| Compound | Functional | Remark | VBM of the first layer relative to the second layer [eV] |
|---|---|---|---|
| Cd0.0625Mg0.9375S/Si0.96875Sn0.03125 heterostructure on In0.1875Al0.8125P(001) | ML-HSE06 with spin–orbit coupling | this method failed a lab check | -2.11 |
| GaAs0.4375Sb0.5625/GaAs0.3125P0.1875Sb0.5 heterostructure on GaAs(001) | ML-HSE06 with spin–orbit coupling | this method failed a lab check | 0.15 |
| Al0.125Ga0.875Sb/Zn0.875Cd0.125S0.125Te0.875 on InP(001) | ML-HSE06 with spin–orbit coupling | this method failed a lab check | 0.87 |
| Zn0.875Cd0.125Se/In0.4375Ga0.5625As0.25P0.75 heterostructure on Zn0.875Cd0.125Se(001) | ML-HSE06 with spin–orbit coupling | this method failed a lab check | -0.54 |
| Hg0.625Cd0.375Te/Hg0.3125Cd0.625Mg0.0625Se0.0625Te0.9375 heterostructure on CdTe(001) | ML-HSE06 with spin–orbit coupling | this method failed a lab check | 0.18 |
| In0.75Al0.25P/In0.6875Al0.3125As0.5625P0.4375 heterostructure on InP(001) | ML-HSE06 with spin–orbit coupling | this method failed a lab check | -0.17 |
| AlAs0.4375P0.5625/In0.1875Ga0.8125As heterostructure on GaAs0.3125P0.6875(001) | ML-HSE06 with spin–orbit coupling | this method failed a lab check | -1.03 |
| GaAs0.125P0.875/Al0.375Ga0.625As heterostructure on GaAs(110) | ML-HSE06 with spin–orbit coupling | this method failed a lab check | -0.07 |
| In0.125Al0.0625Ga0.8125As0.125Sb0.875/In0.5Ga0.5As heterostructure on InAs(001) | ML-HSE06 with spin–orbit coupling | this method failed a lab check | 0.38 |
| Si0.5Ge0.5/Si0.75Ge0.25 heterostructure on GaAs(001) | ML-HSE06 with spin–orbit coupling | this method failed a lab check | 0.13 |
| GaAs0.1875Sb0.8125/GaP0.75Sb0.25 on InP(001) | ML-HSE06 with spin–orbit coupling | this method failed a lab check | 0.42 |
| In0.1875Al0.75Ga0.0625N/In0.125Al0.4375Ga0.4375N heterostructure on ZnO(10−10) | ML-HSE06 with spin–orbit coupling | this method failed a lab check | -0.19 |
| In0.3125Al0.6875As0.375P0.625/AlAs0.75Sb0.25 on In0.6875Al0.3125P(001) | ML-HSE06 with spin–orbit coupling | this method failed a lab check | -0.41 |
| Si0.6875Ge0.28125Sn0.03125/Si0.75Ge0.25 heterostructure on Ge(110) | ML-HSE06 with spin–orbit coupling | this method failed a lab check | 0.05 |
| GaAs/Si0.625Ge0.375 heterostructure on GaAs(110) | ML-HSE06 with spin–orbit coupling | this method failed a lab check | -0.16 |
| In0.9375Ga0.0625As0.75P0.25/CdS0.6875Te0.3125 heterostructure on GaSb(001) | ML-HSE06 with spin–orbit coupling | this method failed a lab check | 0.49 |
| Al0.0625Ga0.9375As/GaAs heterostructure on Zn0.5625Mg0.4375Se(001) | ML-HSE06 with spin–orbit coupling | this method failed a lab check | -0.04 |
| AlAs/In0.375Ga0.625P heterostructure on GaAs(001) | ML-HSE06 with spin–orbit coupling | this method failed a lab check | -0.12 |
| Hg0.125Mg0.875S0.9375Te0.0625/In0.8125Ga0.1875P heterostructure on GaAs(001) | ML-HSE06 with spin–orbit coupling | this method failed a lab check | -1.13 |
| In0.8125Ga0.1875As0.375P0.625/InAs on GaAs0.875Sb0.125(001) | ML-HSE06 with spin–orbit coupling | this method failed a lab check | -0.41 |
| Al0.9375Ga0.0625As0.0625Sb0.9375/Al0.5625Ga0.4375As heterostructure on In0.28Al0.72As(001) | ML-HSE06 with spin–orbit coupling | this method failed a lab check | 0.78 |
| Al0.3125Ga0.6875N/In0.0625Al0.3125Ga0.625N heterostructure on GaN(0001) | ML-HSE06 with spin–orbit coupling | this method failed a lab check | -0.08 |
| In0.3125Ga0.6875As0.5Sb0.5/In0.4375Al0.5625As0.9375Sb0.0625 heterostructure on InP(001) | ML-HSE06 with spin–orbit coupling | this method failed a lab check | 0.71 |
| GaAs0.875Sb0.125/AlAs0.875P0.125 on In0.125Al0.875As(001) | ML-HSE06 with spin–orbit coupling | this method failed a lab check | 0.76 |
| In0.125Ga0.875As/Si0.1875Ge0.8125 heterostructure on Si0.59Ge0.41(001) | ML-HSE06 with spin–orbit coupling | this method failed a lab check | -0.30 |
| In0.875Al0.125As0.5P0.5/In0.3125Al0.1875Ga0.5As heterostructure on GaAs(001) | ML-HSE06 with spin–orbit coupling | this method failed a lab check | -0.08 |
| GaP/Zn0.5Mg0.5S0.875Se0.125 heterostructure on GaAs(001) | ML-HSE06 with spin–orbit coupling | this method failed a lab check | 1.48 |
| GaAs0.6875Sb0.3125/GaAs0.875P0.125 heterostructure on InP(001) | ML-HSE06 with spin–orbit coupling | this method failed a lab check | 0.18 |
| In0.75Al0.25P/Al0.75Ga0.25As0.375Sb0.625 heterostructure on InP(001) | ML-HSE06 with spin–orbit coupling | this method failed a lab check | -0.74 |
| CdTe/Cd0.625Mg0.375Te heterostructure on CdTe(110) | ML-HSE06 with spin–orbit coupling | this method failed a lab check | 0.24 |
| In0.5625Al0.25Ga0.1875As/Al0.6875Ga0.3125As0.5625Sb0.4375 on InAs(110) | ML-HSE06 with spin–orbit coupling | this method failed a lab check | -0.17 |
| AlAs/Si0.03125Ge0.96875 heterostructure on GaAs(001) | ML-HSE06 with spin–orbit coupling | this method failed a lab check | -1.23 |